AgPt5S8 (F-43m, #216); ML-DFT-PBEsol; magnetic moment: 0.001 Bohr magnetons per atom